Estimated by a model fitted to DFT

According to ML-estimated HSE06, P on the Hf sublattice with substitutional P on the Hf site as its nearest neighbour in o-HfO2 in Pca21 has a complex binding energy with E_F at the conduction band's bottom of 0.14 eV. At the ML-predicted HSE06 level, Be on the Si sublattice directly beside Ge on the C sublattice in 3C-SiC shows a binding energy of the +1 complex of 2.21 eV. According to ML-HSE06, the Sn_Ga substitutional defect immediately neighbouring Ag on the In sublattice in InGaZnO4 in P2/m (an ordered alloy) has a binding energy associated with Ag_In(-2) + Sn_Ga(+1) → Ag_In–Sn_Ga(-1) of 0.68 eV. At the ML-estimated HSE06 level, a nearest-neighbor pair of a vacant O site and Lu at a Si site in α-quartz SiO2 shows a binding energy (positive if they attract) (Lu_Si(-1) + v_O(0) → Lu_Si–v_O(-1)) of 0.7 eV. According to ML-estimated HSE06, a nearest-neighbor pair of a zinc atom occupying a zirconium site and tantalum on the hafnium site in Hf0.5Zr0.5O2 in hafnia's polar orthorhombic form, with Hf and Zr in alternate (001) planes has a binding energy of the complex formed via Ta_Hf(0) + Zn_Zr(-2) → Ta_Hf–Zn_Zr(-2) of 0.21 eV. At the ML-estimated HSE06 level, a complex of Mo on the Zr site and substitutional Ti on the Zr sublattice in monoclinic ZrO2 in P21/c shows a stabilization energy of the pair in Mo_Zr(0) + Ti_Zr(0) → Mo_Zr–Ti_Zr(0) of 0.08 eV. At the ML-predicted HSE06 level, Ge on Ga's site next to interstitial Cr in wurtzite GaN shows a E_B (neutral) of 0.2 eV. According to ML-predicted HSE06, interstitial Mn next to interstitial Mn in diamond cubic Si has a pair binding energy for a Fermi level at the conduction band's bottom of 1.13 eV.